These calculated values have been blurred a little, so none is exact.

As for InSe(0001) (P-6m2)/orthorhombic Bi$_2$O$_2$S(021), the valence-band edge of InSe above that of Bi$_2$O$_2$S with approximate r2SCAN+rVV10 with HSE06 band edges comes out at about -0.2 eV.
Property: valence-band edge of AgGaTe$_2$ above that of RuP$_2$; system: chalcopyrite AgGaTe$_2$(101)/orthorhombic RuP$_2$(010); approximate r2SCAN+rVV10 with HSE06 band edges value: 0.64 eV.
Evaluating the valence-band edge of LiO above that of Ca$_2$Ge for hexagonal LiO(10-10)/orthorhombic Ca$_2$Ge(001) with approximate r2SCAN+rVV10 with HSE06 band edges gives -2.50 eV.
In approximate r2SCAN+rVV10 with HSE06 band edges, the valence-band edge of TiCoSb above that of As$_2$Se$_3$ associated with cubic TiCoSb(110)/monoclinic As$_2$Se$_3$(010) is about -0.3 eV.
The short answer is that the approximate r2SCAN+rVV10 with HSE06 band edges valence-band edge of NbFeSb above that of ZrO$_2$ for half-Heusler NbFeSb(110)/cubic ZrO$_2$(110) is about 3.23 eV.
Based on approximate r2SCAN+rVV10 with HSE06 band edges, the valence-band edge of LaCuO$_2$ above that of RbSmSe$_2$ for R-3m LaCuO2(01-12) on R-3m RbSmSe2(11-20) (remark: 4f levels left out) is estimated at about -0.83 eV.
The predicted valence-band edge of RuAl$_2$ above that of GeSe for Fddd RuAl2(001) on Pnma GeSe(100), using approximate r2SCAN+rVV10 with HSE06 band edges, is 0.93 eV.
For the valence-band edge of AlGa$_3$N$_4$ above that of Ta$_3$N$_5$ for monoclinic AlGa$_3$N$_4$(010) [wurtzite (11-20)]/anosovite-type Ta$_3$N$_5$(110), the approximate r2SCAN+rVV10 with HSE06 band edges value is -0.56 eV.
Note on orthorhombic Sc$_2$Te$_3$(001)/orthorhombic perovskite BaTiO$_3$(010): valence-band edge of Sc$_2$Te$_3$ above that of BaTiO$_3$ with approximate r2SCAN+rVV10 with HSE06 band edges is about 3.0 eV.
Checked the approximate r2SCAN+rVV10 with HSE06 band edges valence-band edge of Si above that of Ca$_3$BiN for cubic Si(110)/cubic Ca$_3$BiN(110) and got about -1.11 eV.
For a system consisting of monoclinic As$_2$Te$_3$(001)/hexagonal GaS(0001), the approximate r2SCAN+rVV10 with HSE06 band edges valence-band edge of As$_2$Te$_3$ above that of GaS is about 0.9 eV.
The value we adopt for the approximate r2SCAN+rVV10 with HSE06 band edges valence-band edge of PtS above that of Mg$_2$SiO$_4$ of P42/mmc PtS(110) on Pnma Mg2SiO4(100) is about 3.82 eV.
If approximate r2SCAN+rVV10 with HSE06 band edges is used for Cm ScAl3N4(010) [wurtzite (11-20)] on Pnma Ca2SiO4(010), the resulting valence-band edge of ScAl$_3$N$_4$ above that of Ca$_2$SiO$_4$ is about 1.4 eV.
Entry for polar orthorhombic ZrO$_2$(100)/rhombohedral RhF$_3$(01-12): approximate r2SCAN+rVV10 with HSE06 band edges valence-band edge of ZrO$_2$ above that of RhF$_3$ = 0.5 eV.
